Values estimated by a neural network for materials that may not exist (not simulated directly):

When amorphous Ti87Fe13 oxide is calculated with ML-r2SCAN+rVV10 (remark: a learned potential made the glass), the mass density is 4.06 g/cm3. When interstitial H in Lu2Sb2Te3Se3 (P1) (in the growth that favours it most) is calculated with ML-r2SCAN+rVV10 with HSE06 band edges (remark: further charges may be stable), the defect formation energy at mid-gap is 1.50 eV. We ran ML-RPBE on the (104) surface of Sc4Fe3Ru (P4/mmm) and found that its H adsorption energy (RPBE) is -0.88 eV. When C14H18Br2N2O2 (P21/c) is calculated with ML-r2SCAN+rVV10, the effective mass of holes is 6.6 m0. When La3GaOS5 (P63/mmc) is calculated with ML-r2SCAN (remark: without LO-TO splitting), the highest Γ-point phonon frequency is 473 1/cm. We ran ML-PBEsol on the (10-11) surface of Ti4AuGeC2 (P-6m2) and found that its WF is 3.89 eV. When Ca3Ag2Si9 (Cmcm) is calculated with ML-r2SCAN, the Drude plasma energy ħΩ_p is 3.03 eV. We ran ML-r2SCAN on VSc3Zn4 (Pmmm) and found that its predicted energy gap is 0.00 eV. When a film of PdGe on 4H-SiC(0001) is calculated with ML-r2SCAN, the areal energy density of the interface is 1.59 J m-2. When Li2S(110) with a FeB(001) overlayer is calculated with ML-r2SCAN+rVV10 (remark: this method failed a lab check), the work of separation per unit area is 1.03 J m-2. When RbTl3Sn4S6 (P-1) is calculated with ML-r2SCAN, the r2SCAN-calculated ε_inf is 8.5. When Pb(111) in contact with BiOCl(001) is calculated with ML-r2SCAN+rVV10 with HSE06 band edges, the electron Schottky barrier is -0.15 eV. When TlSbTe2(0001) on top of Si2N2O(100), lattice match 3 is calculated with ML-r2SCAN+rVV10 with HSE06 band edges, the barrier height for holes going from TlSbTe2 to Si2N2O is 3.22 eV. When MgNbOsAl (F-43m) is calculated with ML-r2SCAN, the predicted energy gap is 0.46 eV. When NaTaN2 (I-42d) is calculated with ML-HSE06, the predicted energy gap is 3.68 eV. We ran ML-r2SCAN+rVV10 on P21/c La2SiO5(10-1) on Pnma GeSe(100) (remark: this method failed a lab check) and found that its work of separation per unit area is 0.55 J m-2.